Q: What does ML-r2SCAN with HSE06 band edges give for the Mg_Tb defect in xenotime terbium phosphate (remark: further charges may be stable; 4f levels left out)?
A: The trap level Et − Ev (-/0) is 1.26 eV.

Task: estimate the ML-r2SCAN with HSE06 band edges result for the Al_Mg defect in BaMg2As2 in P-3m1, No. 164 (remark: further charges may be stable).
Answer: trap level Et − Ev (-/0) 1.84 eV

Q: What does ML-HSE06 give for the N_O defect in Mg2ZnO3 in Cmc21, No. 36 (remark: further charges may be stable)?
A: The trap level Et − Ev (-/0) is 2.43 eV.

Task: estimate the ML-DD-RSH-CAM result for Ti on Nb's site in Ag3NbSe2S2 in Cmm2 (remark: further charges may be stable).
Answer: trap level Et − Ev (-/0) 0.52 eV

Task: estimate the ML-r2SCAN with HSE06 band edges result for the O_i defect in Nd2O3 (neodymium oxide) in C2/m, No. 12 (remark: further charges may be stable; 4f levels left out).
Answer: trap level Et − Ev (-/0) 1.89 eV

Task: estimate the ML-r2SCAN with HSE06 band edges result for Ni on Zn's site in Cu2ZnSiSe4 in Pmn21 (remark: further charges may be stable).
Answer: trap level Et − Ev (-/0) 1.05 eV

Q: What does ML-r2SCAN with HSE06 band edges give for the Ti_Ta defect in Li5TaO5 in C2/m, No. 12 (remark: further charges may be stable)?
A: The trap level Et − Ev (-/0) is 1.13 eV.

Task: estimate the ML-DD-RSH-CAM result for the Li_Sr defect in SrLu2H4O2 in P-3m1, No. 164 (remark: further charges may be stable).
Answer: trap level Et − Ev (-/0) 0.56 eV

Task: estimate the ML-HSE06 result for the C_N defect in InGaN2 in Pmc21, No. 26 (remark: further charges may be stable).
Answer: trap level Et − Ev (-/0) 0.70 eV

Q: What does ML-HSE06 give for Li on Hg's site in HgCd3Se4 in Pmn21 (remark: further charges may be stable)?
A: The trap level Et − Ev (-/0) is 0.03 eV.

Task: estimate the ML-r2SCAN with HSE06 band edges result for the Sb_Se defect in NaLiBi2Se4 in P2/m, No. 10 (remark: further charges may be stable).
Answer: trap level Et − Ev (-/0) 0.32 eV

Q: What does ML-r2SCAN+rVV10 with HSE06 band edges give for the Pt_i defect in Fr2PtCl6 in P1, No. 1 (remark: further charges may be stable)?
A: The trap level Et − Ev (-/0) is 2.53 eV.

Q: What does ML-r2SCAN with HSE06 band edges give for Cl on O's site in YBO2Se in Cmc21 (remark: further charges may be stable)?
A: The trap level Et − Ev (-/0) is 2.58 eV.

Task: estimate the ML-DD-RSH-CAM result for the Sn_Sb defect in ScSbTe3 in Pnma, No. 62 (remark: further charges may be stable).
Answer: trap level Et − Ev (-/0) 0.02 eV

Task: estimate the ML-r2SCAN+rVV10 with HSE06 band edges result for the Co_In defect in InAlAs2 in I-42d, No. 122 (remark: further charges may be stable).
Answer: trap level Et − Ev (-/0) 0.34 eV

Q: What does ML-DD-RSH-CAM give for Gd on Na's site in FrNaCdSe2 in I-4m2 (remark: further charges may be stable; 4f levels left out)?
A: The trap level Et − Ev (-/0) is 3.49 eV.